These calculated values have been blurred a little, so none is exact.

For the upper limit of the migration energy for three-dimensional diffusion of antimony interstitial migration in rutile tin dioxide (5+ charge state) (remark: In r2SCAN a form with the displaced host atom further from the guest, or the host further rearranged, lies up to 0.4 eV below the lowest compact form), approximate r2SCAN yields about 1.6 eV.
Going by approximate r²SCAN+rVV10 with HSE06 band edges, the VBM of BiTeBr relative to PbBi2Te4 for a PbBi2Te4/BiTeBr heterobilayer (remark: this method failed a lab check: barrier for holes) should be -1.61 eV.
Result for the NbC(100)–monolayer SnS2 interface (remark: the sheet didn't stay whole), approximate r²SCAN+rVV10 level, unrelaxed work of adhesion: about 1.5 J/m2.
For reference, the approximate HSE06 charge-state transition level (2+/+) referenced to the VBM for Zn on Al's site next to Zr on Al's site in alpha-Al2O3 (R-3c) is 0.2 eV.
